# Learned estimates of DFT results for possibly hypothetical materials (not calculations)

Within ML-DFT-r2SCAN, rhombohedral Pt5Mo3AlMn2 (R-3m) is found to have an absorptive part of the interband relative permittivity at 3 eV of 21.7.
Within ML-DFT-r2SCAN, tetragonal AuRuTi4 (P4/mmm) is found to have an absorptive part of the interband relative permittivity at 3 eV of 16.6.
Within ML-DFT-r2SCAN, tetragonal Ru3AgPt4Ca2 (P-4m2) is found to have an absorptive part of the interband relative permittivity at 3 eV of 13.6.
tetragonal Sc2Si3C (P4/mmm) was studied in ML-DFT-r2SCAN, where its absorptive part of the interband relative permittivity at 3 eV equals 14.8.
tetragonal Rb3In9NiBAu (P4/mmm) was studied in ML-DFT-r2SCAN, where its absorptive part of the interband relative permittivity at 3 eV equals 10.1.
Within ML-DFT-r2SCAN, orthorhombic In2Ni4LaY (Pmm2) is found to have an absorptive part of the interband relative permittivity at 3 eV of 11.5.
monoclinic CdZn5P6 (C2/m) was studied in ML-DFT-r2SCAN, where its absorptive part of the interband relative permittivity at 3 eV equals 12.3.
Within ML-DFT-r2SCAN, rhombohedral MnZnN (R3m) is found to have an absorptive part of the interband relative permittivity at 3 eV of 10.5.